Estimates, from a fitted model

For each compound: ML-estimated band gap [eV]; ML-estimated maximum zone-centre phonon frequency [cm-1]; ML-estimated hardness [GPa]
BaZnSiS₄: 4.25 567 2.80
Al₁.₀₂In₁.₉₆Ga₁.₀₂Sb₂.₁₆P₁.₈₄: 1.18 395 4.26
ZnS₀.₀₈Se₀.₉₂: 2.65 276 1.49
Ag₂TeBr₆: 2.31 201 0.74
Ba6ScCrRu4O17: 0.63 768 7.6
Sb₁.₉₈Cr₀.₀₂Te₃: 0.27 166 0.71
Zn₀.₉₆Sr₀.₀₄Te: 2.27 189 1.16
BaGdNaSe3: 2.88 195 1.64